Machine-learning estimates for real and hypothetical materials (not first-principles results)

Calculations on an O-site vacancy in BSbO4 [I4_1/a, tetragonal] (growth conditions most conducive to defect formation) with ML-r2SCAN with HSE06 band edges (remark: further charges may be stable) yield a defect formation energy at the valence band maximum (q = +1) of -0.49 eV.

Calculations on a Zn-on-In substitution in InCdAsS [R3m, rhombohedral] (growth conditions most conducive to defect formation) with ML-r2SCAN+rVV10 with HSE06 band edges (remark: further charges may be stable) yield a defect formation energy at the valence band maximum (q = +1) of 1.85 eV.

With ML-r2SCAN with HSE06 band edges, we obtain for an Ag-on-Sc antisite defect in ScAgSrTe3 [R-3, rhombohedral] (growth conditions most conducive to defect formation) (remark: further charges may be stable) a defect formation energy at the valence band maximum (q = +1) of 1.72 eV.

Calculations on Sn on Ga's site in GaAlP2 [P-4m2] (in the growth that favours it most) with ML-r2SCAN with HSE06 band edges (remark: further charges may be stable) yield a defect formation energy at the valence band maximum (q = +1) of -0.94 eV.

Calculations on a Ta-on-Zr substitution in Zr3GeO8 [I-42m, tetragonal] (growth conditions most conducive to defect formation) with ML-r2SCAN with HSE06 band edges (remark: further charges may be stable) yield a defect formation energy at the valence band maximum (q = +1) of -2.85 eV.

With ML-r2SCAN with HSE06 band edges, we obtain for B on S's site in CdBeS2 [Pna21] (in the growth that favours it most) (remark: further charges may be stable) a defect formation energy at the valence band maximum (q = +1) of 2.35 eV.

With ML-r2SCAN with HSE06 band edges, we obtain for a Sr-on-Ag substitution in AlZn2AgS4 [I-42m, tetragonal] (growth conditions most conducive to defect formation) (remark: further charges may be stable) a defect formation energy at the valence band maximum (q = +1) of 0.36 eV.

With ML-r2SCAN+rVV10 with HSE06 band edges, we obtain for a Cl-on-Se substitution in bismuth selenide [R-3m, rhombohedral] (growth conditions most conducive to defect formation) (remark: further charges may be stable) a defect formation energy at the valence band maximum (q = +1) of -0.43 eV.

Calculations on a P-site vacancy in Ca2BaP2 [P4_2mc, tetragonal] (growth conditions most conducive to defect formation) with ML-r2SCAN with HSE06 band edges (remark: further charges may be stable) yield a defect formation energy at the valence band maximum (q = +1) of -0.32 eV.

Calculations on a H interstitial in magnesium tin nitride [I-42d, tetragonal] (growth conditions most conducive to defect formation) with ML-r2SCAN with HSE06 band edges (remark: further charges may be stable) yield a defect formation energy at the valence band maximum (q = +1) of -0.67 eV.

Calculations on a H interstitial in Hf2N2O [P-3m1, trigonal] (growth conditions most conducive to defect formation) with ML-r2SCAN with HSE06 band edges (remark: further charges may be stable) yield a defect formation energy at the valence band maximum (q = +1) of -0.14 eV.

With ML-r2SCAN with HSE06 band edges, we obtain for a Sb-on-Ge substitution in Al2BaGe2O8 [C2/c, monoclinic] (growth conditions most conducive to defect formation) (remark: further charges may be stable) a defect formation energy at the valence band maximum (q = +1) of -2.13 eV.

With ML-r2SCAN with HSE06 band edges, we obtain for Nb on Mo's site in BaMoO4 [I41/a] (in the growth that favours it most) (remark: further charges may be stable) a defect formation energy at the valence band maximum (q = +1) of 1.28 eV.

Calculations on the S self-interstitial in copper(I) tetrathiomolybdate [I-42m, tetragonal] (growth conditions most conducive to defect formation) with ML-r2SCAN+rVV10 with HSE06 band edges (remark: further charges may be stable) yield a defect formation energy at the valence band maximum (q = +1) of 1.18 eV.

Calculations on the Si self-interstitial in Zn3Si4Te3S2 [P1, triclinic] (growth conditions most conducive to defect formation) with ML-r2SCAN with HSE06 band edges (remark: further charges may be stable) yield a defect formation energy at the valence band maximum (q = +1) of 2.37 eV.

Calculations on an In-on-Nb antisite defect in NbIn2KSe4 [Ama2, orthorhombic] (growth conditions most conducive to defect formation) with ML-r2SCAN+rVV10 with HSE06 band edges (remark: further charges may be stable) yield a defect formation energy at the valence band maximum (q = +1) of 1.18 eV.

With ML-r2SCAN+rVV10 with HSE06 band edges, we obtain for a H interstitial in BiCa2F [P2_1/c, monoclinic] (growth conditions most conducive to defect formation) (remark: further charges may be stable) a defect formation energy at the valence band maximum (q = +1) of 0.95 eV.

With ML-r2SCAN with HSE06 band edges, we obtain for a F-on-O substitution in bismuth oxide [Pbcn, orthorhombic] (growth conditions most conducive to defect formation) (remark: further charges may be stable) a defect formation energy at the valence band maximum (q = +1) of -2.03 eV.

With ML-r2SCAN with HSE06 band edges, we obtain for a Pt-on-Al substitution in AlGa7As8 [F-43m, cubic] (growth conditions most conducive to defect formation) (remark: further charges may be stable) a defect formation energy at the valence band maximum (q = +1) of 1.88 eV.

With ML-r2SCAN with HSE06 band edges, we obtain for a F-on-O substitution in Ti2CaO5 [Pbam, orthorhombic] (growth conditions most conducive to defect formation) (remark: further charges may be stable) a defect formation energy at the valence band maximum (q = +1) of -3.39 eV.

Calculations on a H interstitial in BiMgSr2As [Cmc2_1, orthorhombic] (growth conditions most conducive to defect formation) with ML-r2SCAN+rVV10 with HSE06 band edges (remark: further charges may be stable) yield a defect formation energy at the valence band maximum (q = +1) of 1.01 eV.

With ML-r2SCAN with HSE06 band edges, we obtain for Al on Ti's site in Lu12TiO20 [I23] (in the growth that favours it most) (remark: further charges may be stable) a defect formation energy at the valence band maximum (q = +1) of 0.94 eV.

Calculations on an O-site vacancy in ZnP2O4 [P2_1/c, monoclinic] (growth conditions most conducive to defect formation) with ML-r2SCAN+rVV10 with HSE06 band edges (remark: further charges may be stable) yield a defect formation energy at the valence band maximum (q = +1) of 0.22 eV.

With ML-r2SCAN with HSE06 band edges, we obtain for a Gd-on-As antisite defect in zircon-type gadolinium arsenate (growth conditions most conducive to defect formation) (remark: further charges may be stable) a defect formation energy at the valence band maximum (q = +1) of 2.59 eV.

With ML-r2SCAN+rVV10 with HSE06 band edges, we obtain for a Mn-on-As substitution in SrBa2As4 [Fdd2, orthorhombic] (growth conditions most conducive to defect formation) (remark: further charges may be stable) a defect formation energy at the valence band maximum (q = +1) of 1.07 eV.

With ML-r2SCAN with HSE06 band edges, we obtain for an In-on-Cd substitution in CdCu2GeTe2S2 [C2, monoclinic] (growth conditions most conducive to defect formation) (remark: further charges may be stable) a defect formation energy at the valence band maximum (q = +1) of -0.12 eV.

Calculations on a Bi-on-P antisite defect in BiZnCa2P [P2_1/m, monoclinic] (growth conditions most conducive to defect formation) with ML-r2SCAN+rVV10 with HSE06 band edges (remark: further charges may be stable) yield a defect formation energy at the valence band maximum (q = +1) of 1.31 eV.

Calculations on interstitial H in Cu2ScGaO4 [P-3m1] (in the growth that favours it most) with ML-r2SCAN with HSE06 band edges (remark: further charges may be stable) yield a defect formation energy at the valence band maximum (q = +1) of 0.47 eV.

Calculations on a Ge-on-B substitution in indium borate [R-3c, rhombohedral] (growth conditions most conducive to defect formation) with ML-r2SCAN with HSE06 band edges (remark: further charges may be stable) yield a defect formation energy at the valence band maximum (q = +1) of -1.36 eV.

With ML-r2SCAN with HSE06 band edges, we obtain for an As-on-Si substitution in dicalcium silicate [I4/mmm, tetragonal] (growth conditions most conducive to defect formation) (remark: further charges may be stable) a defect formation energy at the valence band maximum (q = +1) of -1.79 eV.

Calculations on the O self-interstitial in Cd2OS [P-4m2, tetragonal] (growth conditions most conducive to defect formation) with ML-r2SCAN with HSE06 band edges (remark: further charges may be stable) yield a defect formation energy at the valence band maximum (q = +1) of 1.12 eV.

With ML-r2SCAN with HSE06 band edges, we obtain for Pr on Ba's site in BaZrSi3O9 [P-6c2] (in the growth that favours it most) (remark: further charges may be stable) a defect formation energy at the valence band maximum (q = +1) of -3.09 eV.